Machine-learned estimates follow: all values approximate what the named method would give, and none is a calculation or measurement. Some random noise has been added.

Using ML-estimated HSE06, we find that the binding energy for La substituting for Zn next to Sn occupying one Zn site in ZnS (remark: all defects neutral) is 1.06 eV.
If you need the work of separation (relaxed, with the impurity staying on whichever surface gives the lower energy) for In(101) on TiSi-ended Mn5Si3-type Ti5Si3(0001) with Zr at an areal density of 6.3 nm^-2 between them (remark: this method has passed no lab check, and failed one on pairs that react), ML-estimated r2SCAN+rVV10 gives 2.8 J/m2.
Here the pair stabilization energy (energy saved by combining two neutral defects into a neutral complex) for Cd substituting for Ga next to the Se-on-As substitution in zinc-blende GaAs is given by ML-estimated HSE06 as about 1.8 eV.
In ML-estimated HSE06, the neutral-pair binding energy (positive when the pair is more stable than its separate neutral parts) associated with the Ga-on-Si substitution adjacent to a single vanadium atom replacing Si in SiGe, ordered as zinc blende (the real alloy is random) is about 1.4 eV.
For a system consisting of N at an interstitial site trapped by a dopant-vacancy complex of composition Bi2V in silicon, the ML-estimated HSE06 interstitial binding energy (relative to the existing neutral cluster and a distant neutral interstitial, positive if bound) is 2.4 eV.
Based on ML-estimated r2SCAN, the bulk-to-interface transfer energy (dopant energy at the best interface site minus that in the semiconductor) for Sn substituting for Ge at the buried interface of ZrRu (relaxed from COD 1539013)-covered Ge(110) (remark: an idealized interface) is estimated at -0.5 eV.
For the pair binding strength (energy by which the neutral pair lies below its separate neutral constituents) of substitutional Ti on the La site immediately neighbouring Bi on the La sublattice in hexagonal La2O3, ML-estimated HSE06 yields 0.8 eV.
The ML-estimated HSE06 number for the neutral-pair binding energy (positive when the pair is more stable than its separate neutral parts) of substitutional N on the O site paired with the Mn interstitial at nearest-neighbour distance in tetragonal SrTiO3 is about 3.4 eV.
